Compound, Symmetry, Case, Theory, Remark, Result
rhombohedral Cu₃Te₄(0001), "R3̄m, no. 166", -, ML-RPBE, -, RPBE ΔE_ads(*H) 0.4 eV
amorphous Ga22Ge14Se64, -, -, ML-r²SCAN+D3, a learned potential made the glass, per-atom formation energy -0.4 eV/atom
NaCl(100) (Fm3̄m)/HfZrO₄(001) (P1̄) [baddeleyite (001)] heterojunction, -, -, ML-r²SCAN+rVV10 with HSE06 band edges, -, ΔE_v (NaCl relative to HfZrO₄) -0.6 eV
orthorhombic ordered GaSe₀.₅S₀.₅, "Pnma, no. 62", -, ML-r²SCAN, -, electron effective mass 0.5 m₀
tetragonal Ca₄Zn₈In, "I4/mcm, no. 140", -, ML-PBEsol with spin–orbit coupling, -, bulk resistivity at room temperature 34 uOhm cm
orthorhombic RbAgCu₂Cl₄, "I222, no. 23", -, ML-HSE06, -, predicted band gap 3.4 eV
largely disordered PtIn/amorphous HfO₂ interface, -, -, ML-r²SCAN, a learned potential made the glass, work of separation with slabs frozen at the interface geometry 1.1 J/m²
rhombohedral AlSiTe₃, "R3̄, no. 148", -, ML-HSE06, -, predicted band gap 1.9 eV
amorphous Si₀.₇Lu₀.₃O₁.₁₃N₀.₄₈/SiGe, -, -, ML-r²SCAN with hybrid band edges, a learned potential made the glass; this method failed a lab check, CBO (Si₀.₇Lu₀.₃O₁.₁₃N₀.₄₈ minus SiGe) 2.6 eV
"amorphous Al₂O₃–BaO–SiO₂–HfO₂ (21.2 mol% Al₂O₃, 41.2 mol% BaO, 27.9 mol% SiO₂, 9.7 mol% HfO₂)", -, -, ML-r²SCAN+rVV10, a learned potential made the glass, Young's modulus 66 GPa
Ge/HgSe on Zn0.875Cd0.125Se(001), -, -, ML-HSE06 with spin–orbit coupling, this method failed a lab check, ΔE_v (Ge relative to HgSe) 0.4 eV
K3Nb3O6(AlO3)2, P31m, -, ML-r²SCAN, -, predicted band gap 3.2 eV
tetragonal ytterbium tetraboride (YbB₄), "P4/mbm, no. 127", -, ML-r²SCAN, -, E_form -0.6 eV/atom
monoclinic BaCd(OH)₂Cl₂, "C2/c, no. 15", -, ML-HSE06, -, predicted band gap 5.0 eV
cubic DyYCo₄(100), "F4̄3m, no. 216", -, ML-r²SCAN, -, adsorption energy E_ads of F at the r2SCAN level -2.7 eV
orthorhombic barium tellurate (BaTeO₄), "Pbcn, no. 60", (110) surface, ML-r²SCAN, -, surface energy σ 0.6 J/m²
cubic Ba₆NbIn₂MoO₇, "Fm3̄m, no. 225", -, ML-r²SCAN, -, bulk modulus K 71 GPa
amorphous HfO₂-GeO₂ (molar ratio 84:16), -, -, ML-r²SCAN, a learned potential made the glass, static dielectric constant ε_0 17
monoclinic calcium tellurate (CaTeO₄), "P2/c, no. 13", -, ML-r²SCAN, -, electron effective mass 0.5 m₀
cubic ScTi, "Pm3̄m, no. 221", "neutral v_Sc, Sc-rich", ML-r²SCAN, -, ΔE_f 1.8 eV
orthorhombic Hf₃Si₄AsTe, "Amm2, no. 38", -, ML-r²SCAN, -, bulk modulus K 109 GPa
Re2NiP2, P-3m1, -, ML-r²SCAN, -, bulk resistivity at room temperature 29 uOhm cm
orthorhombic Sr₂MgAs₂, "Ibam, no. 72", -, ML-r²SCAN and r²SCAN+rVV10, -, optical dielectric constant 7.5
orthorhombic Rb₅Pu₄Rh₂F₂₀, "Cmmm, no. 65", -, ML-r²SCAN, -, ħω_p 0.3 eV